Approximate values from a learned model (not calculations).

ML-GGA-PBEsol run on CsLiS in No. 129 finished: predicted Eg = 2.56 eV